## orthorhombic manganese yttrium oxide MnY2O (001) surface in Pmmn
ML-r²SCAN results
E_vac − EF: 2.90 eV

## Ta2Ni7Mo9P7 in P-62m, (10-10) surface
ML-r²SCAN results
E_vac − EF: 4.52 eV

## Nb3Cu4Mo2Pd12 in P4/mmm, (212) surface
ML-r²SCAN results
E_vac − EF: 4.72 eV

## cubic strontium boride SrB6 (100) surface in Pm-3m
ML-r²SCAN results
E_vac − EF: 2.88 eV

## trigonal B4C16N16ZnZr (0001) surface in P-3m1
ML-LDA results
E_vac − EF: 5.37 eV

## orthorhombic intermetallic Sc6Fe2Tl (100) surface in Immm
ML-r²SCAN results
E_vac − EF: 2.87 eV

## VPdAs in Pnma, (001) surface
ML-r²SCAN results
E_vac − EF: 4.42 eV

## hexagonal scandium silicide ScSi2 (11-21) surface in P6_222
ML-r²SCAN results
E_vac − EF: 3.98 eV